{"compound": "orthorhombic RbNbB2O6", "space_group": "Pmn21, No. 31", "system": "at 300 K", "method": "ML-r2SCAN meta-GGA", "lattice thermal conductivity κl in the absence of isotopic disorder [W m-1 K-1]": 1.67}
{"compound": "monoclinic Na3Bi2PuS6", "space_group": "C2/m, No. 12", "system": "at 300 K", "method": "ML-r2SCAN+rVV10", "lattice thermal conductivity κl in the absence of isotopic disorder [W m-1 K-1]": 1.70}
{"compound": "YAcO2Se", "space_group": "P4mm", "system": "at 300 K", "method": "ML-r2SCAN meta-GGA", "lattice thermal conductivity κl in the absence of isotopic disorder [W m-1 K-1]": 10.5}
{"compound": "trigonal NiCeTeO6", "space_group": "P-31c, No. 163", "system": "at 300 K", "method": "ML-r2SCAN+U", "lattice thermal conductivity κl in the absence of isotopic disorder [W m-1 K-1]": 6.0}
{"compound": "trigonal Ca2Zn(CO3)3", "space_group": "P31c, No. 159", "method": "ML-r2SCAN meta-GGA", "directionally averaged lattice thermal conductivity κl at 300 K for a monoisotopic composition (Peierls–Boltzmann equation, r2SCAN) [W m-1 K-1]": 1.55}
{"compound": "monoclinic C7H7NO4S", "space_group": "P21/c, No. 14", "system": "at 300 K", "method": "ML-r2SCAN meta-GGA", "lattice thermal conductivity κl in the absence of isotopic disorder [W m-1 K-1]": 1.45}
{"compound": "tetragonal Li2In4Sb2Te3Se", "space_group": "I-4m2, No. 119", "system": "at 300 K", "method": "ML-r2SCAN+rVV10", "lattice thermal conductivity κl in the absence of isotopic disorder [W m-1 K-1]": 4.3}
{"compound": "trigonal ZrOSe", "space_group": "P-3, No. 147", "system": "at 300 K", "method": "ML-r2SCAN meta-GGA", "lattice thermal conductivity κl in the absence of isotopic disorder [W m-1 K-1]": 8.0}
{"compound": "cubic MoSi63", "space_group": "P-43m, No. 215", "system": "at 300 K", "method": "ML-r2SCAN meta-GGA", "lattice thermal conductivity κl in the absence of isotopic disorder [W m-1 K-1]": 26.6}
{"compound": "monoclinic NaGaP2N4", "space_group": "Pc, No. 7", "method": "ML-r2SCAN meta-GGA", "directionally averaged lattice thermal conductivity κl at 300 K for a monoisotopic composition (Peierls–Boltzmann equation, r2SCAN) [W m-1 K-1]": 17.3}
{"compound": "orthorhombic Ca3SiAs4", "space_group": "Pnma, No. 62", "system": "at 300 K", "method": "ML-r2SCAN meta-GGA", "lattice thermal conductivity κl in the absence of isotopic disorder [W m-1 K-1]": 1.91}
{"compound": "monoclinic RbCrAsPb4O10", "space_group": "C2/c, No. 15", "system": "at 300 K", "method": "ML-r2SCAN meta-GGA", "lattice thermal conductivity κl in the absence of isotopic disorder [W m-1 K-1]": 0.75}
{"compound": "Ba5Si2N6", "space_group": "C2/c", "method": "ML-r2SCAN meta-GGA", "directionally averaged lattice thermal conductivity κl at 300 K for a monoisotopic composition (Peierls–Boltzmann equation, r2SCAN) [W m-1 K-1]": 1.32}
{"compound": "monoclinic LiLuP4O12", "space_group": "C2/c, No. 15", "system": "at 300 K", "method": "ML-r2SCAN meta-GGA", "lattice thermal conductivity κl in the absence of isotopic disorder [W m-1 K-1]": 2.55}
{"compound": "cubic cadmium chromium sulfide", "space_group": "Fd-3m, No. 227", "system": "at 300 K", "method": "ML-r2SCAN meta-GGA", "lattice thermal conductivity κl in the absence of isotopic disorder [W m-1 K-1]": 14.1}
{"compound": "orthorhombic Zn12Te9SeS2", "space_group": "Fmm2, No. 42", "method": "ML-r2SCAN meta-GGA", "directionally averaged lattice thermal conductivity κl at 300 K for a monoisotopic composition (Peierls–Boltzmann equation, r2SCAN) [W m-1 K-1]": 7.3}
{"compound": "La2O3", "space_group": "C2/m", "system": "at 300 K", "method": "ML-r2SCAN meta-GGA", "lattice thermal conductivity κl in the absence of isotopic disorder [W m-1 K-1]": 2.47}
{"compound": "CsPt2S3", "space_group": "R-3m", "system": "at 300 K", "method": "ML-r2SCAN meta-GGA", "lattice thermal conductivity κl in the absence of isotopic disorder [W m-1 K-1]": 3.01}
{"compound": "trigonal SrAs2O6", "space_group": "P-31m, No. 162", "system": "temperature: 300", "method": "ML-r2SCAN meta-GGA", "directionally averaged lattice thermal conductivity κl at 300 K for a monoisotopic composition (Peierls–Boltzmann equation, r2SCAN) [W m-1 K-1]": 13.7}
{"compound": "Y3CuGeS7", "space_group": "P63", "system": "at 300 K", "method": "ML-r2SCAN meta-GGA", "lattice thermal conductivity κl in the absence of isotopic disorder [W m-1 K-1]": 2.05}
{"compound": "monoclinic Ce3Th4O14", "space_group": "C2/c, No. 15", "system": "at 300 K", "method": "ML-r2SCAN meta-GGA", "lattice thermal conductivity κl in the absence of isotopic disorder [W m-1 K-1]": 5.6}
{"compound": "Sr2LuNbO6", "space_group": "P21/c", "system": "at 300 K", "method": "ML-r2SCAN meta-GGA", "lattice thermal conductivity κl in the absence of isotopic disorder [W m-1 K-1]": 3.02}
{"compound": "rhombohedral AlPO3", "space_group": "R-3, No. 148", "method": "ML-r2SCAN+D4", "directionally averaged lattice thermal conductivity κl at 300 K for a monoisotopic composition (Peierls–Boltzmann equation, r2SCAN) [W m-1 K-1]": 39}
{"compound": "Tm2Os2O7", "space_group": "Fd-3m", "system": "at 300 K", "method": "ML-r2SCAN meta-GGA", "lattice thermal conductivity κl in the absence of isotopic disorder [W m-1 K-1]": 4.3}